Rough figures, taken from calculations and perturbed at random

{"compound": "HfZrO4", "space_group": "Pc", "system": "Y in place of one Zr atom beside a C atom occupying an O site, an ordered alloy", "method": "approximate HSE06", "ε(+1/-1) above the valence band maximum [eV]": 3.15}
{"compound": "polar orthorhombic HfO2", "space_group": "Pca21", "system": "Sc at a site normally held by Hf next to La at a site normally held by Hf", "method": "approximate HSE06", "remark": "the host may rearrange around La_Hf–Sc_Hf(+2); the host may rearrange around La_Hf(+1); the host may rearrange around Sc_Hf(+1)", "association energy for La_Hf(+1) + Sc_Hf(+1) → La_Hf–Sc_Hf(+2) [eV]": 0.81}